Rough figures, taken from calculations and perturbed at random.

The table lists the approximate r2SCAN with HSE06 band edges n-SBH for the RhSn/α-Ga₂O₃ (11-20) interface (remark: this method failed its lab check) as 0.66 eV.
Estimated n-SBH for CoSi (111) on hexagonal MoTe₂ (0001) (remark: this method failed a lab check: a barrier's change between two metals on one substrate) (approximate r2SCAN+rVV10 with HSE06 band edges): about 0.2 eV.
Property: n-SBH; system: NiGa on 6H-SiC(0001) (remark: this method failed its lab check); approximate r2SCAN with HSE06 band edges value: about 0.54 eV.
Entry for HoTe (100) on Ge₄As₂Te₇ (0001) (remark: this method failed a lab check: a barrier's change between two metals on one substrate; 4f levels left out): approximate r2SCAN+rVV10 with HSE06 band edges n-SBH = about 0.1 eV.
[approximate r2SCAN with HSE06 band edges] The n-SBH for the Hf₃Rh₅/AlP (001) interface (remark: this method failed its lab check) is about 0.23 eV.
Within approximate r2SCAN with HSE06 band edges, the n-SBH for the Ho/ZnSe (001) interface (remark: this method failed a lab check: a barrier's change between two contacts on one III–V crystal; this method failed a lab check: a barrier's change between two nitrides or other such compounds on Si or Ge; 4f levels left out) comes to about 0.59 eV.
The short answer is that the approximate r2SCAN with HSE06 band edges n-SBH for the MoB/BeTe (001) interface (remark: this method failed its lab check) is about 2.2 eV.
Approximate r2SCAN+rVV10 with HSE06 band edges | LaGa₂ (0001) on Bi₂Te₃ (0001) (remark: this method failed a lab check: a barrier's change between two metals on one substrate) | n-SBH | -1.22 eV
The approximate r2SCAN+rVV10 with HSE06 band edges number for the n-SBH of I4/mmm WSi2(110) on P63/mmc K3Sb(0001) (remark: this method failed a lab check: a barrier's change between two metals on one substrate) is 0.27 eV.
For a system consisting of PtTe₂ (0001) on AcBr₃ (10-10) (remark: this method failed a lab check: a barrier's change between two metals on one substrate), the approximate r2SCAN+rVV10 with HSE06 band edges n-SBH is about 1.6 eV.
The n-SBH for the Er/In₂AsP (001) interface (remark: this method failed a lab check: a barrier's change between two contacts on one III–V crystal; this method failed a lab check: a barrier's change between two nitrides or other such compounds on Si or Ge; 4f levels left out), according to approximate r2SCAN with HSE06 band edges, is -0.73 eV.
Method: approximate r2SCAN+rVV10 with HSE06 band edges; property: n-SBH; structure: Pt (100)/ML BiOBr (remark: this method failed a lab check: a barrier's change between two contacts, against spectra); value: about -0.03 eV.
Result for the ZrSi/Si (001) interface, with segregated Te (remark: this method failed its lab check), approximate r2SCAN with HSE06 band edges level, n-SBH: about 0.3 eV.
For the n-SBH of HfRu (110) on Bi₂MoO₆ (100) (remark: this method failed a lab check: a barrier's change between two metals on one substrate), approximate r2SCAN+rVV10 with HSE06 band edges yields about 0.9 eV.
In this work, the n-SBH for a film of Ni (111) on Nb₂O₅ (110) at the approximate r2SCAN+rVV10 with HSE06 band edges level is 1.32 eV.
The short answer is that the approximate r2SCAN+rVV10 with HSE06 band edges n-SBH for a film of In (101) on CaF₂ (110) is 3.68 eV.
With approximate r2SCAN+rVV10 with HSE06 band edges, the n-SBH for a film of Nb (110) on PbO (001) is about 0.6 eV.
